# Approximate values from a learned model for real and hypothetical materials

[ML-r2SCAN meta-GGA] intermetallic CeFeNi2 (P-1) (remark: probably metallic, and in good metals electrons carry most of the heat): minimum lattice thermal conductivity = 0.757 W/(m K)
[ML-r2SCAN meta-GGA] MgPdF4 (magnesium palladium fluoride) (I-4m2): volume = 12.9 Å³ per atom